Values estimated by a neural network for possibly hypothetical materials (not calculations)

| crystal | space group | case | theory | remark | result |
|---|---|---|---|---|---|
| Al2CS | P-4m2 | Si(Al) | ML-r²SCAN with HSE06 band edges | further charges may be stable | (+1/0) CTL above the VBM 1.1 eV |
| Fm-3m TiC(100) on Fm-3m NaI(110) | - | - | ML-r²SCAN+rVV10 | this method failed a lab check | work of separation 0.3 J m⁻² |
| Sr3La15Te5MoIr9 | P3m1 | (11-20) surface | ML-DFT-r2SCAN | - | γ_surf 0.8 J m⁻² |
| Y3Ge4(001)/Nd(0001) interface | - | - | ML-r²SCAN+rVV10 | this method failed a lab check | work of separation 2.3 J m⁻² |
| ordered Cd0.5Zn0.5Sb0.5As0.5 | P21/c | As(Zn), in the growth that favours it most | ML-r²SCAN+rVV10 with HSE06 band edges | further charges may be stable | formation energy with the Fermi level at midgap 1.5 eV |
| amorphous Hf58Si33Ti9 oxide | - | - | ML-r²SCAN+rVV10 | a learned potential made the glass | elastic modulus (E) 109 GPa |
| amorphous Mo-La-N-O (26 at.% La, 15 at.% N and 8 at.% O, balance Mo, 2.040 g/cc) | - | - | ML-DFT-r2SCAN | a learned potential made the glass | static relative permittivity ε_r 18 |
| Os(0001)–RhSi(110) (FeSi structure) interface | - | - | ML-r²SCAN+rVV10 | this method failed a lab check | work of separation 4.0 J m⁻² |
| AcPbO3Cl | C2/m | - | ML-DFT-HSE06 | - | estimated electronic band gap 2.9 eV |
| Lu12PdO8Sb8 | P31m | (10-13) surface | ML-DFT-r2SCAN | - | WF 3.9 eV |
| Sb8Se3 | R-3m | - | ML-r²SCAN+D4 | - | estimated electronic band gap 0.0 eV |
| AlCuBi2IrAu3 | P3m1 | - | ML-HSE06 with spin-orbit coupling | - | estimated electronic band gap 0.0 eV |
| WS2(0001)/rhombohedral GeTe(11-20) interface | - | - | ML-r²SCAN+rVV10 | this method failed a lab check | work of separation 0.3 J m⁻² |
| Nb5O8 | P63mc | - | ML-r²SCAN+U | - | modulus of rigidity (G) 80 GPa |
| MgBe4Te5 | I-4 | (120) slab | ML-r²SCAN+rVV10 | - | ionisation energy 5.7 eV |
| LaTaGa2Cu3Ni4 | C2/c | - | ML-DFT-r2SCAN | - | modulus of rigidity (G) 56 GPa |
| tetragonal YSi2(101) contact on AgGaTe2(101) | - | - | ML-r²SCAN+rVV10 with HSE06 band edges | this method failed a lab check | Schottky barrier height for electrons 0.5 eV |
| CaY2ZrO6 | R3 | Ni(Zr) | ML-DFT-HSE06 | further charges may be stable | (0/-1) CTL above the VBM 1.7 eV |
| Co2Si contact on F-terminated diamond(100) | - | - | ML-r²SCAN with HSE06 band edges | this method failed a lab check | Schottky barrier height for electrons 1.6 eV |
| amorphous Ga-Te-Se (34 at.% Te and 21 at.% Se, balance Ga) | - | - | ML-DFT-HSE06 | a learned potential made the glass | estimated band gap excluding tail states 2.0 eV |
| Ca2RuSr | P4/mmm | - | ML-r²SCAN+rVV10 | - | modulus of rigidity (G) 13 GPa |
| Rh5CuIn6 | P-3m1 | (0001) slab | ML-RPBE | - | RPBE adsorption energy of N 1.3 eV |
| SrCo4O7 | Pmn21 | O(i) | ML-r²SCAN with HSE06 band edges | further charges may be stable | (+1/0) CTL above the VBM 1.1 eV |
| R-3m Ba3V2O8(01-15) on C2/m HgCdO2(11-1) | - | - | ML-r²SCAN+rVV10 | this method failed a lab check | work of separation 0.9 J m⁻² |